Calculated results with some random noise added

approximate HSE06 gives the lanthanum-vacancy pair (La_Hf–V_O) in zircon-type hafnium orthosilicate a binding energy ((La_Hf–V_O) (q = +2) formed from La_Hf (q = 0) + V_O (q = +2), positive means attraction) of 0.99 eV. approximate HSE06 predicts that the nitrogen-tungsten pair (N_O–W_In) in c-indium sesquioxide has a binding energy (EF at the CBM, positive means attraction) of 2.1 eV. approximate HSE06 gives the indium-vacancy pair (In_Zn–V_Se) in zinc-blende ZnSe a binding energy ((In_Zn–V_Se) (q = +1) formed from In_Zn (q = +1) + V_Se (q = 0), positive means attraction) of 1.32 eV. approximate HSE06 predicts that the carbon-cadmium pair (C_Ga–Cd_Ga) in hexagonal gallium(III) nitride has a binding energy ((C_Ga–Cd_Ga) (q = +1) formed from C_Ga (q = +1) + Cd_Ga (q = 0), positive means attraction) of 1.62 eV. approximate HSE06 predicts that the fluorine-indium pair (F_O–In_Zn) in wurtzite zinc(II) oxide has a binding energy ((F_O–In_Zn) (q = +2) formed from F_O (q = +1) + In_Zn (q = +1), positive means attraction) of -0.71 eV. approximate HSE06 gives the silicon-vacancy pair (Si_Al–V_N) in wurtzite aluminium nitride (remark: Si_Al–v_N(+4) may not be converged) a binding energy ((Si_Al–V_N) (q = +4) formed from Si_Al (q = +1) + V_N (q = +3), positive means attraction) of -1.82 eV. approximate HSE06 gives the beryllium-phosphorus pair (Be_Si–P_Si) in 4H-carborundum (space group P6_3mc) a binding energy ((Be_Si–P_Si) (q = 0) formed from Be_Si (q = -1) + P_Si (q = +1), positive means attraction) of 0.58 eV. approximate HSE06 gives the vacancy-lithium pair (V_Hf–Li_i) in monoclinic hafnium dioxide (space group P2_1/c) (remark: the host may rearrange around v_Hf–Li_i(+2); a lower state of v_Hf–Li_i(+2) may be missing; v_Hf(+1) can rearrange into a lower defect; the host may rearrange around v_Hf(+1); a lower state of v_Hf(+1) may be missing) a binding energy (Fermi level at the host's own trapped hole's level, positive means attraction) of 1.34 eV. approximate HSE06 gives the carbon-hafnium pair (C_O–Hf_Zr) in monoclinic zirconium oxide (remark: C_O–Hf_Zr(+6) may not be converged; C_O(+6) may not be converged) a binding energy (Fermi level at the host's own trapped hole's level, positive means attraction) of 0.22 eV. approximate HSE06 predicts that the aluminum-tungsten pair (Al_Zr–W_Hf) in ordered Hf0.5Zr0.5O2 (space group Pc) (atomically ordered alloy) (remark: the host may rearrange around Al_Zr(+1)) has a binding energy (Fermi level at the host's own trapped hole's level, positive means attraction) of 0.36 eV. approximate HSE06 predicts that Fe on Ga's site next to N on O's site in beta-Ga2O3 (space group C2/m) has a binding energy ((Fe_Ga–N_O) (q = 0) formed from Fe_Ga (q = 0) + N_O (q = 0), positive means attraction) of 0.04 eV. approximate HSE06 gives Ge on Si's site next to interstitial O in diamond cubic Si (space group Fd-3m) a binding energy (EF at the CBM, positive means attraction) of -0.11 eV. approximate HSE06 predicts that the fluorine-selenium pair (F_S–Se_S) in 2H-molybdenum(IV) sulfide (remark: F_S–Se_S(-1) has its parts in two layers) has a binding energy ((F_S–Se_S) (q = -1) formed from F_S (q = -1) + Se_S (q = 0), positive means attraction) of -0.17 eV. approximate HSE06 predicts that O on P's site next to a vacancy of Ga in zinc-blende GaP (space group F-43m) (remark: v_Ga can rearrange into a lower defect) has a binding energy (EF at the CBM, positive means attraction) of 0.69 eV. approximate HSE06 gives the sodium-oxygen pair (Na_Ca–O_F) in cubic calcium difluoride (remark: the host may rearrange around Na_Ca–O_F(0)) a binding energy (neutral pair from neutral constituents, positive means attraction) of 2.33 eV. approximate HSE06 gives the carbon-carbon pair (C_As–C_As) in cubic boron monoarsenide a binding energy ((C_As–C_As) (q = 0) formed from C_As (q = -1) + C_As (q = -1) + 2 h⁺, positive means attraction) of -0.25 eV. approximate HSE06 gives the carbon-zinc pair (C_Al–Zn_Al) in sapphire (aluminium oxide) a binding energy ((C_Al–Zn_Al) (q = -2) formed from C_Al (q = -1) + Zn_Al (q = -1), positive means attraction) of -0.34 eV. approximate HSE06 predicts that the fluorine-yttrium pair (F_O–Y_La) in hexagonal lanthanum(III) oxide has a binding energy ((F_O–Y_La) (q = -1) formed from F_O (q = -1) + Y_La (q = 0), positive means attraction) of 0.66 eV. approximate HSE06 predicts that Mg on Ti's site next to a vacancy of O in anatase TiO2 (space group I41/amd) has a binding energy (neutral pair from neutral constituents, positive means attraction) of 5.68 eV. approximate HSE06 gives the silicon-tellurium pair (Si_As–Te_As) in zinc-blende gallium(III) arsenide (space group F-43m) a binding energy ((Si_As–Te_As) (q = 0) formed from Si_As (q = -1) + Te_As (q = +1), positive means attraction) of 0.37 eV. approximate HSE06 gives Cl on Te's site next to P on Te's site in ZnTe (space group F-43m) a binding energy (EF at midgap, positive means attraction) of 0.67 eV. approximate HSE06 predicts that the nitrogen-vacancy pair (N_O–V_O) in rutile stannic oxide has a binding energy ((N_O–V_O) (q = +1) formed from N_O (q = 0) + V_O (q = +1), positive means attraction) of 1.39 eV. approximate HSE06 predicts that the beryllium-magnesium pair (Be_B–Mg_B) in h-boron nitride (space group P6_3/mmc) (remark: the host may rearrange around Be_B–Mg_B(+1)) has a binding energy ((Be_B–Mg_B) (q = +1) formed from Be_B (q = 0) + Mg_B (q = +1), positive means attraction) of 1.09 eV. approximate HSE06 gives the boron-tin pair (B_Si–Sn_Ge) in zinc-blende Si0.5Ge0.5 (atomically ordered alloy) (remark: B_Si–Sn_Ge(-1) can rearrange into a lower defect; B_Si(-1) can rearrange into a lower defect; Sn_Ge(0) can rearrange into a lower defect) a binding energy (EF at midgap, positive means attraction) of 0.08 eV.